Estimated by a model fitted to DFT

θ-alumina in C2/m, No. 12, Hf_Al–Mn_i center by ML-HSE06 → association energy ((Hf_Al-Mn_i)^••• formed from Hf_Al^• + Mn_i^••, isolated defects minus complex) -1.07 eV
monoclinic hafnium oxide in P2_1/c, No. 14, Ag_Hf–Cu_i center by ML-estimated HSE06 → association energy (Fermi energy at mid-gap, isolated defects minus complex) 1.93 eV
zinc-blende GaAs in F-43m, Sc on Ga's site next to interstitial Cu by ML-predicted HSE06 (remark: shallow levels aren't counted) → (+/−) transition level above the valence band 1.33 eV
alpha-beryllium oxide, Ba_Be–Nb_Be center by surrogate HSE06 → association energy (neutral pair from neutral constituents, isolated defects minus complex) 0.62 eV
alpha-calcium fluoride, Mg_Ca–O_F center by ML-predicted HSE06 → association energy ((Mg_Ca-O_F)^× formed from Mg_Ca^× + O_F^×, isolated defects minus complex) 0.32 eV
beta-silicon nitride, Hf_Si–Zn_Si center by ML-predicted HSE06 → association energy ((Hf_Si-Zn_Si)′′′ formed from Hf_Si′ + Zn_Si′′, isolated defects minus complex) -0.85 eV
ZrSiO4 in I41/amd, Pd migration by the interstitial mechanism, zircon-type, charge +2 by surrogate r²SCAN → migration barrier 0.81 eV
HZO (HfZrO4) in Pc, No. 7, Li_Zr–Zn_Zr center, atomically ordered alloy by ML-estimated HSE06 → association energy ((Li_Zr-Zn_Zr)^× formed from Li_Zr^× + Zn_Zr^×, isolated defects minus complex) 1.29 eV
bulk 2H-tungsten disulfide, Si_i migration, q = +4 by ML-estimated HSE06 → migration barrier 1.52 eV
alpha-quartz GeO2 in P3121, Ba on Ge's site next to F on O's site by ML-HSE06 → association energy ((Ba_Ge-F_O)^• formed from Ba_Ge^× + F_O^•, isolated defects minus complex) 2.05 eV
molybdenite (molybdenum disulfide) in P6_3/mmc, No. 194, B_Mo–Se_S center by ML-HSE06 → association energy (Fermi energy at the conduction band edge, isolated defects minus complex) 0.08 eV
LiTaO3 in R3c, Br migration by the interstitial mechanism, rhombohedral, charge +1 by ML-r²SCAN → migration barrier 1.03 eV